# Neural-network predictions (not simulated directly)

When a-Se$_{72}$Te$_{28}$ is calculated with ML-r²SCAN+rVV10 (remark: a learned potential made the glass), the E is 14.5 GPa.